Predictions of a model fitted to DFT for known or invented materials (not simulated directly).

[ML-r2SCAN meta-GGA] Pr2Pd3P4 [P-4m2], (201) surface: work function Φ = 3.95 eV